# Output of a DFT surrogate for materials that may not exist

We ran ML-r2SCAN+rVV10 on the orthorhombic ordered Sn0.25Ge0.75Te(010) surface in Pmn2_1 (from the bulk band edges) and found that its ionization energy is 4.31 eV.

We ran ML-HSE06 + SOC on the GaSb/Hg0.375Cd0.625S0.625Se0.0625Te0.3125 interface, (110) orientation, at the in-plane lattice constant of GaSb (remark: this method failed a lab check) and found that its electron barrier from the first layer into the second is -0.82 eV.

We ran ML-r²SCAN on VZr/a-HfO2, with 4.5 interfacial O atoms per nm² (remark: a learned potential made the glass) and found that its unrelaxed work of separation is 3.50 J/m².

We ran ML-r2SCAN+rVV10 on LuPdSb in Pnma and found that its energy of formation is -1.07 eV/atom.